ML-r2SCAN meta-GGA gives AuCo₃ (Pmmm) a SOC-corrected cohesive energy of 4.2 eV atom⁻¹.

ML-r2SCAN+rVV10 gives Y₃Zn₄Bi₄ (Immm) a SOC-corrected cohesive energy of 2.9 eV atom⁻¹.